Properties predicted by machine learning for materials that may not exist (not first-principles results).

ML-r2SCAN+rVV10 run on monoclinic Cs₂TlPaS₄ [#10], (10-2) face finished: ionization energy = 3.84 eV
ML-r²SCAN run on monoclinic NaYZrS₄ [#10], (10-2) face finished: ionization energy = 5.81 eV
ML-r²SCAN run on Mg2VN3 [P-1], (110) surface finished: ionization energy = 4.36 eV
ML-r2SCAN+rVV10 run on Cd2TeSe [P3m1], (01-12) surface finished: ionization energy = 5.63 eV
ML-r2SCAN+rVV10 run on orthorhombic Hg₂ZnO₂ [#72], (010) face finished: ionization energy = 5.62 eV
ML-r²SCAN run on wurtzite-derived Zn₂PN₃, (100) face finished: ionization energy = 5.40 eV
ML-r2SCAN+rVV10 run on tetragonal Cs₂MgBr₅ [#107], (100) face finished: ionization energy = 6.31 eV
ML-r²SCAN run on RbScO2 [C2/c], (001) surface finished: ionization energy = 4.18 eV
ML-r²SCAN run on orthorhombic Sr₃In₂P₄ [#58], (310) face finished: ionization energy = 3.70 eV
ML-r²SCAN run on tetragonal Sr₃In₂O₆ [#139], (001) face finished: ionization energy = 4.59 eV
ML-r²SCAN run on orthorhombic Ag₈PuO₆ [#63], (221) face finished: ionization energy = 5.26 eV
ML-r2SCAN+rVV10 run on tetragonal Cs₂ZnSnSe₄ [#121], (110) face finished: ionization energy = 3.37 eV
ML-r²SCAN run on Ag8CdAl6TcF32 [P-1], (001) surface finished: ionization energy = 5.22 eV
ML-r²SCAN run on Sr2Y4V2O15 [P-1], (100) surface finished: ionization energy = 5.79 eV
ML-r2SCAN+U+rVV10 run on monoclinic La₂Ni(SeO₃)₄ [#5], (20-1) face finished: ionization energy = 6.42 eV
ML-r2SCAN+rVV10 run on hexagonal Gd₃NiAlS₇ [#173], (30-31) face finished: ionization energy = 5.61 eV